Estimates from a network trained on simulations for materials that may not exist (not calculations).

Q: What does ML-r2SCAN meta-GGA give for SrAl2Ti2O8 (P-1)?
A: The highest phonon frequency ω_max is 998 cm^-1.

Q: What does ML-r2SCAN meta-GGA give for SrRh2Sb2 (I4/mmm)?
A: The highest phonon frequency ω_max is 208 cm^-1.

Task: estimate the ML-r2SCAN meta-GGA result for Ba2Y(CO3)2F3 (Pbcn).
Answer: highest phonon frequency ω_max 1576 cm^-1

Q: What does ML-r²SCAN+U give for SiGa2TeO8 (Cmmm)?
A: The highest phonon frequency ω_max is 894 cm^-1.

Task: estimate the ML-r2SCAN meta-GGA result for ZnCdS2 (R3m).
Answer: highest phonon frequency ω_max 334 cm^-1

Q: What does ML-r2SCAN meta-GGA give for TlNdMo2O8 (P4/nnc)?
A: The highest phonon frequency ω_max is 949 cm^-1.

Task: estimate the ML-r²SCAN+rVV10 result for GeF4 (I-43m).
Answer: highest phonon frequency ω_max 823 cm^-1

Q: What does ML-r²SCAN+U give for Pr2UF6 (P-62m)?
A: The highest phonon frequency ω_max is 402 cm^-1.